# ML estimates

| compound | symmetry | theory | remark | result |
|---|---|---|---|---|
| SnInCuS4 | I-4 | ML-r²SCAN, quasi-harmonic to first order | - | mean linear thermal expansion coefficient at 300 K from r2SCAN 9.7 10⁻⁶/K |
| Fm-3m TiN(100) on Pnma Sr2Si(100) | - | ML-r²SCAN+rVV10 with HSE06 band edges | this method failed a lab check | Schottky barrier height for electrons 0.49 eV |
| WZr2B6 | P6/mmm | ML-r2SCAN meta-GGA | - | E_f -0.74 eV per atom |
| Rh2Sc3La2 | C2/m | ML-r2SCAN meta-GGA | - | compression modulus 59 GPa |